Estimates from a network trained on simulations (not first-principles results):

ML-r2SCAN+rVV10 run on Se2TeO6F2 (P-1) finished: bulk modulus = 24.5 GPa
ML-HSE06+D3 run on Ag2ZnGeTe3S (Cm) finished: predicted VBM–CBM gap = 0.60 eV
ML-HSE06 with spin–orbit coupling run on junction between Hg0.25Zn0.75Se0.625Te0.375 and Hg0.0625Mg0.9375S0.5625Te0.4375 (substrate: Hg0.125Cd0.875S(001)) (remark: this method failed a lab check) finished: conduction-band offset (Hg0.0625Mg0.9375S0.5625Te0.4375 minus Hg0.25Zn0.75Se0.625Te0.375) = 0.80 eV
ML-DFT-r2SCAN run on CoCa3(110) (I-4) finished: r²SCAN adsorption energy of H = -0.78 eV
an ML model of a dielectric-dependent hybrid with spin–orbit coupling run on La0.5Y0.5Al0.5Sc0.5O3/LaGaO3 on SrGeO3(001) (remark: this method failed a lab check) finished: valence-band offset (La0.5Y0.5Al0.5Sc0.5O3 minus LaGaO3) = 0.02 eV
ML-DFT-HSE06 run on BeCr2CoRh2S8 (C2/m) finished: predicted VBM–CBM gap = 1.18 eV
ML-r2SCAN with HSE06's shift run on non-crystalline hafnium yttrium oxide (Hf0.74Y0.26O1.87) (remark: a learned potential made the glass; this method failed a lab check) finished: predicted Tauc gap = 5.50 eV
ML-r2SCAN+U run on MgMo2O4 (Fd-3m), temperature: 300 K finished: lattice contribution to thermal conductivity in the isotopically pure limit = 31.4 W/(m·K)